In place of calculations or measurements, all entries below give a machine-learned model's estimate of what the named method would yield. Some random noise has been added.

For substitutional As at the junction of GdSi$_{2}$ and Si(001) (remark: an idealized interface), we find the surrogate DFT-r2SCAN best-site segregation energy (interface minus semiconductor interior) to be -1.69 eV.
What does surrogate DFT-r2SCAN give for the segregation energy (negative when the best interface site is more stable than a site inside the semiconductor) of one Nb atom in an interstitial position at the interface that Si(001) forms with Sc$_{3}$Si$_{5}$ (AlB2 type with ordered vacancies) (remark: an idealized interface)? -1.7 eV.
The surrogate DFT-r2SCAN value of the dopant segregation energy for a single Ti interstitial at the Ge(001) face beneath a layer of RhGe (remark: an idealized interface) is -3.3 eV.
Checked the surrogate DFT-r2SCAN dopant segregation energy (positive if the dopant prefers the semiconductor interior to every interface site) for the ScNi$_{2}$Ga (relaxed from COD 1523490)/Si(111) interface with Zr at an interstitial site (remark: an idealized interface) and got -2.4 eV.
In surrogate DFT-r2SCAN, the dopant segregation energy associated with substitutional B on the Si site at the VIr (relaxed from COD 2310206)/Si(111) interface (remark: an idealized interface) is -1.4 eV.
In the case of Cu at an interstitial site in the interfacial region of a-Si$_{0.6}$Ca$_{0.4}$O$_{1.16}$N$_{0.29}$/SiGe(001) (remark: an idealized interface; a learned potential made the glass), the best-site segregation energy (interface minus semiconductor interior) from surrogate DFT-r2SCAN is -1.3 eV.
With the surrogate DFT-r2SCAN functional, the bulk-to-interface segregation energy for Au at an interstitial site placed at the CaSi-on-Si(110) interface (remark: an idealized interface) works out to -1.6 eV.
The surrogate DFT-r2SCAN best-site segregation energy (interface minus semiconductor interior) for B at a site normally held by Ge sitting between the Ir$_{2}$Si film and the Ge(111) surface (remark: an idealized interface) is -1.0 eV.
Turning to the O_i defect at the interface between Pt and Ge(111) (remark: an idealized interface), the surrogate DFT-r2SCAN bulk-to-interface transfer energy (dopant energy at the best interface site minus that in the semiconductor) amounts to about -0.6 eV.
The table lists the surrogate DFT-r2SCAN segregation energy (best interface site versus semiconductor bulk, negative values favour pile-up) for a single vanadium interstitial at the buried interface of HfW$_{2}$ (relaxed from COD 1538989)-covered Si(110) (remark: an idealized interface) as about -2.6 eV.
Using surrogate DFT-r2SCAN, we find that the segregation energy (negative when the best interface site is more stable than a site inside the semiconductor) for Se on a host lattice site at an interface site in the HfIr$_{3}$/Si(111) stack (remark: an idealized interface) is -2.6 eV.
